Machine-learning estimates, not calculations

Crystal & Symmetry & System & Functional & Result \\
\hline
ZnSe & F-43m & Ta migration by the interstitial mechanism, zinc-blende, charge +2 & ML-estimated HSE06 & migration barrier 1.16 eV \\
zinc-blende GaSb & - & Be_int(+2) & surrogate r2SCAN & migration enthalpy 0.49 eV \\
SiC & P63mc & In_C–V_C pair in charge state -1, 4H & ML-HSE06 & activation energy for migration 5.47 eV \\
ZnTe & - & mobile interstitial Au [+1], zinc-blende & surrogate r2SCAN & migration enthalpy 0.37 eV \\
quartz-type GeO2 & - & Sb interstitial with charge +5 & ML-estimated HSE06 & activation energy for migration 1.66 eV \\
ZrO2 & - & O-site Te with an adjacent O vacancy with charge +2, monoclinic & ML-estimated r2SCAN & kinetic barrier to long-range diffusion 2.73 eV \\